Neural-network predictions for real and hypothetical materials

| Crystal | Symmetry | Method | Volume per atom [Å³ per atom] |
|---|---|---|---|
| LiBSb2Au | R-3m | ML-r2SCAN+rVV10 | 20.2 |